Within ML-r²SCAN, V<sub>Mn</sub><sup>0</sup> in intermetallic MnRh<sub>2</sub>Ga<sub>3</sub> in I4<sub>1</sub>/amd, tetragonal (Mn-rich) is found to have an E<sub>form</sub> of 0.25 eV.

Within ML-r²SCAN, V<sub>S</sub><sup>0</sup> in zinc aluminum sulfide (ZnAl<sub>2</sub>S<sub>4</sub>) in Cmc2<sub>1</sub>, orthorhombic (S-rich) is found to have an E<sub>form</sub> of 3.41 eV.

Within ML-r²SCAN, V<sub>O</sub><sup>0</sup> in Sr<sub>27</sub>O<sub>26</sub>Te in Fm-3m, cubic (O-rich) is found to have an E<sub>form</sub> of 6.63 eV.

Within ML-r²SCAN, a neutral S vacancy in CsNH2SO3 in P21/c (S-rich) is found to have an E<sub>form</sub> of 5.90 eV.

V<sub>O</sub><sup>0</sup> in beryllium indium oxide (Be<sub>3</sub>In<sub>2</sub>O<sub>4</sub>) in Cmm2, orthorhombic (O-rich) was studied in ML-r²SCAN, where its E<sub>form</sub> equals 5.75 eV.

V<sub>Tb</sub><sup>0</sup> in Tb<sub>4</sub>PTe<sub>3</sub> in Cmmm, orthorhombic (Tb-rich) was studied in ML-r2SCAN+rVV10, where its E<sub>form</sub> equals 1.87 eV.

Within ML-r2SCAN+rVV10, V<sub>Hg</sub><sup>0</sup> in magnesium mercury sulfide (MgHg<sub>3</sub>S<sub>4</sub>) in P-43m, cubic (Hg-rich) is found to have an E<sub>form</sub> of 2.56 eV.

Within ML-r²SCAN, V<sub>O</sub><sup>0</sup> in iron copper oxide (Fe<sub>4</sub>Cu<sub>2</sub>O) in Fd-3m, cubic (O-rich) is found to have an E<sub>form</sub> of 3.37 eV.

A neutral C vacancy in Hf2Al4C5 in R-3m (C-rich) was studied in ML-r²SCAN, where its E<sub>form</sub> equals 0.03 eV.

V<sub>Li</sub><sup>0</sup> in lithium scandium antimonide (Li<sub>4</sub>Sc<sub>3</sub>Sb<sub>4</sub>) in P1, triclinic (Li-rich) was studied in ML-r²SCAN, where its E<sub>form</sub> equals 0.66 eV.

V<sub>Cu</sub><sup>0</sup> in Cu<sub>2</sub>MnGeTe<sub>2</sub>S<sub>2</sub> in Fmm2, orthorhombic (Cu-rich) was studied in ML-r²SCAN, where its E<sub>form</sub> equals 0.23 eV.

Within ML-r²SCAN, V<sub>Th</sub><sup>0</sup> in iron thorium nitride (FeThN<sub>2</sub>) in P4/mmm, tetragonal (Th-rich) is found to have an E<sub>form</sub> of 5.78 eV.